Machine-learning estimates, not calculations

Crystal & Space group & Case & Theory & Remark & Result \\
\hline
α-Al2O3 & R-3c & Ge_Al-Li_i pair & ML-HSE06 & shallow levels aren't counted & position of the 0/-1 level above the VBM 7.1 eV \\
BN & F-43m & H_i interstitial beside interstitial Cu & ML-HSE06 & shallow levels aren't counted & transition level above valence band (+3/+2) 0.11 eV \\
monoclinic HfO2 & P21/c & complex of a V_O vacancy and a sodium atom at an interstitial site & ML-predicted HSE06 & shallow levels aren't counted & ε(+1/0) − E_V 4.79 eV \\
diamond & - & Cr_i defect directly beside substitutional As on the C site & ML-HSE06 & shallow levels aren't counted & thermodynamic charge transition level (+2/+1) from the valence band 2.19 eV \\